1. TiPt₆Ga (P4/mmm): ML-r²SCAN shear modulus 94 GPa
2. Ba6Te3SeS2 (C2/m): ML-HSE estimated band gap 2.35 eV
3. Ca2Ag3Al5 (Ibam): ML-r²SCAN plasma frequency 4.66 eV
4. fcc Au(110)/orthorhombic GeSe(100) stack: ML-r²SCAN+rVV10 with HSE06 band edges (remark: this method failed a lab check) electron barrier 0.70 eV
5. Zn₇AlOF₁₅(110) (Pmm2): ML-r²SCAN+rVV10 surface energy 0.77 J/m²
6. Ba₇RaCe₄Pu₄O₂₄ (R3̄m): ML-HSE estimated band gap 2.94 eV
7. Sn₂Mn(CO₃)F₅ (P2₁/c): ML-r²SCAN+U bulk modulus 40.3 GPa
8. ErZnSn (I4/mmm): ML-r²SCAN phonon-limited resistivity at 300 K 21.3 μΩ cm